Approximate values from a learned model for possibly hypothetical materials (not calculations):

* triclinic HfZrO4(001) [baddeleyite (001)] deposited on orthorhombic Sr2Sn(001): ML-r2SCAN+rVV10 with HSE06 band edges valence-band edge of HfZrO4 above that of Sr2Sn -4.65 eV
* V6NiBe(211) surface in #200: ML-DFT-r2SCAN r2SCAN-calculated adsorption energy E_ads for CO -3.26 eV
* Li11Cd10O13(011) surface in #38: ML-DFT-r2SCAN WF 3.51 eV
* glassy 39Al2O3-58.2SiO2-2.8P2O5 (mol%): ML-r2SCAN with HSE06's shift (remark: a learned potential made the glass; this method failed a lab check) predicted Tauc band gap 6.28 eV
* Ba4NiO5 in Immm: ML-r2SCAN+U predicted bandgap energy 1.58 eV
* K6Li12GeSe10 in #12, sulfur replacing selenium: ML-r2SCAN with HSE06 band edges (remark: further charges may be stable) donor level (+/0) above E_v 0.25 eV
* glassy H42N28Ti15Hf15 (mass density 2.545 g cm⁻³): ML-r2SCAN+rVV10 (remark: a learned potential made the glass) E-modulus 210 GPa
* InSiAgSe4 in P-4m2, (001) surface: ML-r2SCAN+rVV10 specific surface energy 0.36 J m⁻²
* AgNbO3/KTaO3 on CaZrO3(001): an ML model of a dielectric-dependent hybrid+SOC (remark: this method failed a lab check) valence-band edge of AgNbO3 above that of KTaO3 0.85 eV
* amorphous SiO2–HfO2 dielectric stack incorporating a layer of Ta–Ca–O with cation fractions of 75% Ta and 25% Ca: ML-DFT-r2SCAN (remark: a learned potential made the glass; this method failed a lab check; the HfO2 is largely crystalline) change in threshold voltage -0.316 V
* glassy 65.8ZrO2-23.5P2O5-10.7Na2O (mol%): ML-r2SCAN+rVV10 (remark: a learned potential made the glass) E-modulus 76 GPa
* Tl2SeO2Cl4(312) surface in #87: ML-DFT-r2SCAN ionisation energy 7.02 eV
* amorphous SiO2/HfO2 with an oxide layer of 75% Sr and 25% Cs: ML-DFT-r2SCAN (remark: a learned potential made the glass; this method failed a lab check; the HfO2 is largely crystalline) change in threshold voltage -1.440 V
* CaCoAgGe2 in #119: ML-DFT-r2SCAN plasma energy ħω_p 3.24 eV
* Si7N6 in #17: ML-DFT-r2SCAN ΔH_f -1.00 eV/atom
* Ca2Tm(BSe3)2Cl in P21/m: ML-DFT-r2SCAN (remark: without LO-TO splitting) maximum zone-center phonon frequency (no LO-TO splitting) 777 cm^-1
* Ti7GaGe14N29 in #17: ML-r2SCAN+rVV10 ΔH_f -0.67 eV/atom
* MgCd3Te4 in #121: ML-HSEsol (remark: without LO-TO splitting) maximum zone-center phonon frequency (no LO-TO splitting) 254 cm^-1
* AlAs0.3125Sb0.6875/In0.9375Ga0.0625As on InAs(001): ML-HSE06+SOC (remark: this method failed a lab check) valence-band edge of AlAs0.3125Sb0.6875 above that of In0.9375Ga0.0625As 0.08 eV
* Mn4Fe15Sb in #123: ML-DFT-r2SCAN bulk elastic modulus 135 GPa
* Si(110)–TiFe interface, with Se segregation: ML-DFT-r2SCAN interface energy 0.44 J m⁻²
* Sc6CoRh2 in #189: ML-DFT-r2SCAN ΔH_f -0.48 eV/atom
* hexagonal NbSe2(0001) deposited on hexagonal CaAgAs(10-10): ML-r2SCAN+rVV10 with HSE06 band edges (remark: this method failed a lab check) n-type Schottky barrier 0.19 eV
* P63/mmc MoTe2(0001) on P-4m2 Ga2AsP(112) [zincblende (110)]: ML-r2SCAN+rVV10 with HSE06 band edges valence-band edge of MoTe2 above that of Ga2AsP 0.18 eV